# Values estimated by a neural network

Formula	Symmetry	Case	Functional	Remark	Result
amorphous Ge–Te–Se–S (18 at.% Ge, 58 at.% Te, 6 at.% Se and 18 at.% S)	-	-	ML-r²SCAN+rVV10	a learned potential made the glass	formation energy -0.02 eV/atom
RuTeCl₇	P1	-	ML-r²SCAN+U+rVV10	-	hole mass 9.2 m_e
RaMoP2W3O16	I-42m	at 300 K	ML-r²SCAN+U	-	isotopically pure lattice thermal conductivity 2.56 W/(m K)
Ni₂Ga₃ on top of AlGaN₂(0001̄)	-	-	ML-r²SCAN with HSE06 band edges	this method failed a lab check	electron barrier 1.98 eV